Machine-learning estimates for possibly hypothetical materials (not first-principles results):

Within ML-r²SCAN+rVV10, ruthenium aluminide (110) deposited on Si-terminated cobalt monosilicide (111) (remark: this method failed a lab check) is found to have an interface separation energy of 3.85 J/m2.